ML-r2SCAN shifted to the HSE06 gap+SOC predicts that TlKCs$_2$F$_4$ (P2/m) has a coefficient of direct absorption for 589 nm light of 0 per μm. ML-r2SCAN+rVV10 shifted to the HSE06 gap gives At$_2$I (C2) a coefficient of direct absorption for 589 nm light of 7 per μm. ML-r2SCAN+rVV10 shifted to the HSE06 gap gives C$_{16}$Ba$_{14}$N$_2$SnO$_5$ (P$\bar{1}$) a coefficient of direct absorption for 589 nm light of 1 per μm. ML-r2SCAN shifted to the HSE06 gap gives ReHfBa$_2$N$_5$ (C2/m) a coefficient of direct absorption for 589 nm light of 0 per μm. ML-r2SCAN+rVV10 shifted to the HSE06 gap predicts that Ga$_2$SrTe$_2$O$_2$ (Cccm) has a coefficient of direct absorption for 589 nm light of 0 per μm. ML-r2SCAN+U+rVV10 shifted to the HSE06 gap gives CdAgKBr$_6$ (C2) a coefficient of direct absorption for 589 nm light of 18 per μm. ML-r2SCAN shifted to the HSE06 gap+SOC predicts that LiHgScCl6 (P312) has a coefficient of direct absorption for 589 nm light of 0 per μm. ML-r2SCAN shifted to the HSE06 gap gives K$_2$BeFeC$_6$N$_6$ (P2$_1$) a coefficient of direct absorption for 589 nm light of 0 per μm.